Surrogate-model predictions

ML-predicted r2SCAN+rVV10 predicts that P63/mmc Dy(0001)/Fd-3m SrPd2(111) has a work of separation (WoS) of 2.4 J/m2.

ML-predicted r2SCAN+rVV10 gives Pbcn V2C(110)/P-6m2 WC(11-20) a work of separation (WoS) of 5.1 J/m2.

ML-predicted r2SCAN+rVV10 predicts that I4/mcm Co2B(101)/I4/mcm W5Si3(110) has a work of separation (WoS) of 5 J/m2.

ML-predicted r2SCAN+rVV10 predicts that Au(111) on Mg-ended KMgF3(001) (cubic perovskite structure) (remark: this method failed a lab check: a work of adhesion's change between two substrates) has an interfacial cleavage energy of 0.5 J/m2.

ML-predicted r2SCAN+rVV10 gives P42/mnm Ti2N(110)/F-43m NiMnSb(111) a work of separation (WoS) of 3.6 J/m2.

ML-predicted r2SCAN+rVV10 gives I4/mmm MoSi2(001) on P63/mmc La(0001) a work of separation (WoS) of 3.4 J/m2.

ML-predicted r2SCAN+rVV10 predicts that Cmcm FeAl6(001) on I41/amd Sn(110) has a work of separation (WoS) of 1.7 J/m2.

ML-predicted r2SCAN+rVV10 predicts that Pbcn W2C(010) on P42/mnm MoO2(100) has a work of separation (WoS) of 3.5 J/m2.

ML-predicted r2SCAN+rVV10 predicts that Fm-3m ThP(100)/I41/amd HfSiO4(110) (remark: this method failed a lab check: work of separation) has a work of separation (WoS) of 0.9 J/m2.

ML-predicted r2SCAN+rVV10 predicts that I4/mmm SrGa4(101)/P42/mnm TaO2(110) has a work of separation (WoS) of 1.3 J/m2.

ML-predicted r2SCAN+rVV10 predicts that Pm-3m VRh3(110) on P63/mmc Ti3SiC2(0001) has a work of separation (WoS) of 5.5 J/m2.

ML-predicted r2SCAN+rVV10 gives P6/mmm VB2(10-11) on I-42d CuInS2(110) (remark: this method failed a lab check: work of separation) a work of separation (WoS) of 1.2 J/m2.

ML-predicted r2SCAN+rVV10 gives I4/mcm CuAl2(211)/Imm2 Cu2GeTe3(121) a work of separation (WoS) of 1.3 J/m2.

ML-predicted r2SCAN+rVV10 gives Na(110)/LaInO3(001) (remark: this method failed a lab check: a work of adhesion's change between two substrates) an interfacial cleavage energy of 1.2 J/m2.

ML-predicted r2SCAN+rVV10 gives Al(111)/ZnWO4(010) (remark: this method failed a lab check: a work of adhesion's change between two substrates) an interfacial cleavage energy of 0.9 J/m2.

ML-predicted r2SCAN+rVV10 predicts that Im-3m Ta(110)/Fm-3m Rb2O(111) (remark: this method failed a lab check: work of separation) has a work of separation (WoS) of 0.5 J/m2.

ML-predicted r2SCAN+rVV10 predicts that V(110)/C-terminated Ti3AlC(001) (remark: this method has passed no lab check, and failed one on pairs that react) has an interfacial cleavage energy of 4.3 J/m2.

ML-predicted r2SCAN+rVV10 predicts that Fm-3m TbAs(100)/F-43m TiNiSn(110) (remark: this method failed a lab check: work of separation) has a work of separation (WoS) of 1.9 J/m2.

ML-predicted r2SCAN+rVV10 predicts that Fm-3m ScB12(111)/Fm-3m Co2FeSi(111) has a work of separation (WoS) of 5.6 J/m2.

ML-predicted r2SCAN+rVV10 predicts that Fm-3m Cu(100)/Pm-3m Pd3Sn(111) has a work of separation (WoS) of 3 J/m2.

ML-predicted r2SCAN+rVV10 predicts that P6/mmm TaB2(0001)/Pm-3m ScPt(110) has a work of separation (WoS) of 3.9 J/m2.

ML-predicted r2SCAN+rVV10 predicts that Fd-3m LaPt2(111)/P6/mmm NbAu2(10-10) has a work of separation (WoS) of 3.8 J/m2.

ML-predicted r2SCAN+rVV10 predicts that P-6m2 TaN(10-10) on Ia-3 Dy2O3(110) (remark: this method failed a lab check: work of separation) has a work of separation (WoS) of 1.5 J/m2.

ML-predicted r2SCAN+rVV10 predicts that R-3m Pt3Te4(0001)/I4/mmm HfH2(101) has a work of separation (WoS) of 1.1 J/m2.